Within ML-r2SCAN, La₂Sc₄Ge₃B (space group P4̄m2) is found to have an elastic constant (C44) of 47.6 GPa.
intermetallic SrIr₄Sn₆ (space group I4̄2m) was studied in ML-r2SCAN, where its elastic constant (C44) equals 64.8 GPa.
Within ML-r²SCAN+U, BiV(P₂O₇)₂ (space group P1) is found to have an elastic constant (C44) of 35.8 GPa.
Within ML-r2SCAN, intermetallic LiCoPd₂Be₁₄ (space group P3m1) is found to have an elastic constant (C44) of 114.3 GPa.
SrVO3Cl (space group Pnma) was studied in ML-r2SCAN, where its elastic constant (C44) equals 30.0 GPa.
Within ML-r2SCAN, Sc₆TaNb₂V₄Au₅ (space group P3m1) is found to have an elastic constant (C44) of 52.1 GPa.
Within ML-r2SCAN, intermetallic SrTm₁₁Ta₅Ti₂ (space group Cm) is found to have an elastic constant (C44) of 30.4 GPa.
Pd3MnS4 (space group P-43m) was studied in ML-r2SCAN, where its elastic constant (C44) equals 8.9 GPa.
Within ML-r2SCAN, the lanthanum cobalt germanide LaCoGe (space group Pnma) is found to have an elastic constant (C44) of 53.0 GPa.
Within ML-r2SCAN, Bi₂TiTeO₈ (space group P1̄) is found to have an elastic constant (C44) of 65.3 GPa.
intermetallic Hf₂ZrZn₆ (space group P6/mmm) was studied in ML-r2SCAN, where its elastic constant (C44) equals 86.4 GPa.
SrMg2AsP (space group I4mm) was studied in ML-r2SCAN, where its elastic constant (C44) equals 21.6 GPa.
Within ML-r2SCAN, intermetallic K₃SrHg₂₃ (space group Fddd) is found to have an elastic constant (C44) of 5.2 GPa.
BiAs₂Pd₂Se₃ (space group Cmmm) was studied in ML-r2SCAN, where its elastic constant (C44) equals 20.0 GPa.
the copper nickel aluminum sulfide Cu₆NiAlS₈ (space group F4̄3m) was studied in ML-r2SCAN, where its elastic constant (C44) equals 32.4 GPa.
ZnHg4S5 (space group P3m1) was studied in ML-r²SCAN+rVV10, where its elastic constant (C44) equals 11.8 GPa.
the calcium cobalt niobium oxide Ca₂CoNb₂O₈ (space group P1̄) was studied in ML-r²SCAN+U, where its elastic constant (C44) equals 49.5 GPa.
intermetallic Ag₄In₂Ga₅ (space group Immm) was studied in ML-r2SCAN, where its elastic constant (C44) equals 16.7 GPa.
Within ML-r2SCAN, intermetallic LaIr₂Al₄Co (space group P4/nmm) is found to have an elastic constant (C44) of 61.8 GPa.
LaCr₃(AlO₃)₄ (space group R32) was studied in ML-r²SCAN+U, where its elastic constant (C44) equals 121.5 GPa.
intermetallic AlCu₄Ir (space group F4̄3m) was studied in ML-r2SCAN, where its elastic constant (C44) equals 84.4 GPa.
Ta₆Al₄Cr₃Ga₂Co₉ (space group R3m) was studied in ML-r2SCAN, where its elastic constant (C44) equals 114.4 GPa.
CaCoAs₂O₇ (space group P2₁/c) was studied in ML-r²SCAN+U, where its elastic constant (C44) equals 42.7 GPa.
Ca2CdZnSe4 (space group I-42m) was studied in ML-r²SCAN+rVV10 and r²SCAN, where its elastic constant (C44) equals 9.3 GPa.